YV3B2Pt3 (#1) by ML-r²SCAN -> ρλ 26 ×10⁻¹⁶ Ω m²
CoIrZnZr (#216) by ML-r²SCAN -> volumetric mass density 11 g/cm³
SrPdAgSb2 (#129) by ML-r²SCAN -> elastic stiffness C12 53 GPa
Bi3MgNi2AgIn2 (#83) by ML-r²SCAN -> R(550 nm) 61 %
ZrVNi2Sn2Pd5 (#1) by ML-r2SCAN+rVV10 -> Fermi-level spin polarization magnitude 0 %
MnZnCdHgSe4 (#1) by ML-r2SCAN+rVV10 and r2SCAN -> highest longitudinal piezoelectric charge constant d 6 pC/N
CdGeP2 (#122), evaluated at temperature T = 300 K by ML-r²SCAN -> lattice part of the thermal conductivity along c 14 W/m-K
YMn15Ni16 (Fm-3m) by ML-r²SCAN -> average volume per atom 13 Å³/atom
Ba3Hf11 (#71) by ML-r²SCAN -> imaginary part of the interband dielectric function at 1.25 eV 28
Cs2Fe2Ag2O5 (#63) by ML-r²SCAN -> frequency of the highest polar LO mode 757 cm⁻¹
YMnOSe (#67) by ML-r2SCAN + SOC -> spin-splitting coefficient α_VB 0.000 eV Å
AuNi12O13 (R-3) by ML-r²SCAN -> energy gain of the FM state over the most stable alternative spin configuration -101 meV per magnetic atom
Be2PO3N (#11) by ML-r²SCAN -> ε_ionic 3.2
CaSiP2 (#15) by ML-r²SCAN -> stabilisation energy of the electron polaron 27 meV
Y2Ru5GeSi2 (P4/mbm) by ML-r²SCAN -> hyperbolic bandwidth 0.00 eV
Zn2Ga3Cu15 (#194) by ML-r²SCAN -> CIELAB lightness 87
Ca5Sb3O (#140) by ML-r2SCAN+rVV10 -> N(E_F) with SOC 0.29 per eV per atom
NaHSeO3 (P212121) by ML-r²SCAN -> F_vib(200 K) 86 meV per atom
Y3SiS2 (#160) by ML-r²SCAN -> cohesive energy E_c including the spin-orbit interaction 5.6 eV/atom
Ca4Nb3Co2B5N5 (#72) by ML-r²SCAN -> maximum plasma energy ħω_p 3.0 eV
CaPd2In4 (P4/mmm) by ML-r²SCAN -> net magnetization 0.00 μB/atom
Y2Cr2As2PPd (#194) by ML-r²SCAN -> bulk modulus B 96 GPa
CuInAl4S8 (#216), evaluated at temperature T = 300 K by ML-r²SCAN -> phonon thermal diffusivity 3.0 mm²/s
Ti3Se4 (#176) by ML-r2SCAN+rVV10 -> root-mean-square Fermi velocity 2.2 ×10⁵ m/s
CaScAu2Sn2 (#38) by ML-r²SCAN -> imaginary part of the interband dielectric function at 0.5 eV 23
Ca2NCl (R-3m), (10-11) surface by ML-r2SCAN+rVV10 -> mean in-plane tensile surface stress 0.4 N/m
Al4V4CoSi2C6 (#194) by ML-r2SCAN+rVV10 -> average volume per atom 10 Å³/atom
Ta2SBi4Br10 (#2) by ML-r2SCAN+rVV10 -> pressure coefficient of the band gap dE_g/dP -56 meV/GPa
La5Cu4 (#12) by ML-r²SCAN -> solar absorptance of an opaque sample 34 %
LiLa (#187) by ML-r²SCAN -> F_vib(600 K) -192 meV per atom
YSc7In24S48 (R3), at 300 K by ML-r²SCAN -> median mean free path of heat carriers 70 nm
Mg11Hf4In9 (#65) by ML-r²SCAN -> atomization energy per atom 2.9 eV/atom